Formula & Symmetry & Case & Functional & Remark & (+/0) CTL above the VBM [eV] \\
\hline
ordered InSb$_{0.25}$P$_{0.75}$ & Amm2 & interstitial H (H$_{\mathrm{i}}$) & ML-HSE06 & further charges may be stable & 0.62 \\
SiTe$_2$Pb & P-6m2 & Te vacancy (V$_{\mathrm{Te}}$) & ML-DD-RSH-CAM & further charges may be stable & 0.32 \\
CsAgS & Cmcm & Fe substitutional on Cs (Fe$_{\mathrm{Cs}}$) & ML-r²SCAN+rVV10 with HSE06 band edges & further charges may be stable & 1.11 \\
Sr$_3$Al$_3$Hf$_2$AsO$_{14}$ & P321 & Cl substitutional on O (Cl$_{\mathrm{O}}$) & ML-HSE06 & further charges may be stable & 4.19 \\